These calculated values have been blurred a little, so none is exact.

Within the approximate DFT-HSE06 approximation, the metastable (3-/2-) thermodynamic transition level below the conduction band edge for the Mg_Ti–Mg_Ti center in anatase TiO₂ takes the value about 2.62 eV.
What does approximate DFT-HSE06 give for the metastable (4-/3-) thermodynamic transition level below the conduction band edge of the Ge_Al–Ge_Al center in alpha-Al₂O₃ (remark: some electrons of Ge_Al–Ge_Al(-4) may be the host's own)? 0.5 eV.
The approximate DFT-HSE06 data give the metastable (0/+) thermodynamic transition level below the conduction band edge for the Oᵢ–Hᵢ center in zinc-blende Si₀.₅Ge₀.₅ (chemically ordered alloy) as 0.1 eV.
Q: What is the approximate DFT-HSE06 metastable (2+/3+) thermodynamic transition level below the conduction band edge for the V_O–N_O center in anatase TiO₂ (remark: a level of N_O–v_O may be missing)? A: about 1.9 eV.
When a vacancy of F next to interstitial H in CaF2 (Fm-3m) is treated with approximate DFT-HSE06, the metastable (+/2+) thermodynamic transition level below the conduction band edge is 3.5 eV.
Note that the approximate DFT-HSE06 metastable (-/0) thermodynamic transition level below the conduction band edge for Mg on Hf's site next to interstitial H in monoclinic HfO2 (P21/c) is about 5.50 eV.
We consider N on O's site next to interstitial F in monoclinic ZrO2 (P21/c) (remark: N_O–F_i(0) can rearrange into a lower defect; N_O–F_i can rearrange into a lower defect), for which the approximate DFT-HSE06 metastable (0/+) thermodynamic transition level below the conduction band edge is about 4.1 eV.
Approximate DFT-HSE06 predicts the metastable (-/0) thermodynamic transition level below the conduction band edge for the O_As–As_Ga center in zinc-blende GaAs (F4̄3m, #216) to be 0.8 eV.
Approximate DFT-HSE06 predicts the metastable (0/+) thermodynamic transition level below the conduction band edge for Ag on Cd's site next to As on Te's site in zinc-blende CdTe (F-43m) (remark: the host may rearrange around Ag_Cd–As_Te(0); a lower state of Ag_Cd–As_Te(+1) may be missing) to be 1.73 eV.
With the approximate DFT-HSE06 functional, the metastable (2-/-) thermodynamic transition level below the conduction band edge for Ge on Al's site next to a vacancy of N in wurtzite AlN (P63mc) works out to about 1.08 eV.
The approximate DFT-HSE06 metastable (-/0) thermodynamic transition level below the conduction band edge for the Fᵢ–Ti_Si center in 4H-SiC (P6₃mc, #186) is 3.3 eV.
Turning to C on Si's site next to interstitial H in α-quartz SiO2 (P3221), the approximate DFT-HSE06 metastable (0/+) thermodynamic transition level below the conduction band edge amounts to about 2.97 eV.
For the Mg_Hf–Mg_Hf center in monoclinic HfO₂ (remark: Mg_Hf–Mg_Hf(-4) may not be converged), the metastable (4-/3-) thermodynamic transition level below the conduction band edge expected from approximate DFT-HSE06 is about 4.29 eV.
Approximate DFT-HSE06 puts the metastable (-/0) thermodynamic transition level below the conduction band edge for C on N's site next to Mg on Ga's site in wurtzite GaN (P63mc) at about 3.0 eV.
Method: approximate DFT-HSE06; property: metastable (+/2+) thermodynamic transition level below the conduction band edge; structure: the Cuᵢ–C_O center in alpha-Al₂O₃ (remark: a level of C_O–Cu_i may be missing); value: 5.95 eV.
The approximate DFT-HSE06 number for the metastable (2-/-) thermodynamic transition level below the conduction band edge of the V_Zr–V_O center in zircon (ZrSiO₄) is 4.33 eV.
